crystal & space group & method & result \\
\hline
tetragonal Ba$_{2}$InSn$_{4}$Ni$_{3}$ & P$\bar{4}$m2 & ML-DFT-r2SCAN & plasma frequency 3.86 eV \\
HgZn3 & Im-3m & ML-r2SCAN+rVV10 & plasma frequency 8.67 eV \\
CsHf4Si6Te2 & Cmmm & ML-r2SCAN+rVV10 & plasma frequency 3.12 eV \\
Mg2Pt2SiP & P3m1 & ML-DFT-r2SCAN & plasma frequency 5.37 eV \\
cubic KAu$_{2}$ & Fd$\bar{3}$m & ML-DFT-r2SCAN & plasma frequency 4.95 eV \\
Ta2CrFeC3 & P2/m & ML-DFT-r2SCAN & r2SCAN plasma frequency 2.36 eV \\
orthorhombic ZnSn$_{3}$Ru$_{6}$ & Pnnm & ML-DFT-r2SCAN & plasma frequency 3.10 eV \\
tetragonal La$_{2}$TiFe$_{4}$Ge$_{3}$ & P$\bar{4}$m2 & ML-DFT-r2SCAN & plasma frequency 1.61 eV \\
trigonal Ta$_{4}$TiFeMo$_{2}$ & P3m1 & ML-DFT-r2SCAN & plasma frequency 3.97 eV \\
trigonal V$_{3}$InZn$_{3}$ & P3m1 & ML-DFT-r2SCAN & plasma frequency 2.22 eV \\
orthorhombic K$_{3}$Np$_{2}$Se$_{7}$ & Immm & ML-r2SCAN+rVV10 & plasma frequency 1.73 eV \\
tetragonal W$_{2}$Al & I4/mcm & ML-DFT-r2SCAN & plasma frequency 4.72 eV \\
orthorhombic W$_{5}$IrMn$_{6}$ & Immm & ML-DFT-r2SCAN & plasma frequency 3.20 eV \\
SrPtBi2 & Cmmm & ML-r2SCAN+rVV10 & plasma frequency 3.58 eV \\
tetragonal PdMg$_{4}$ & I4/m & ML-DFT-r2SCAN & plasma frequency 6.11 eV \\
SrBaGa4 & Pmmm & ML-DFT-r2SCAN & plasma frequency 3.03 eV \\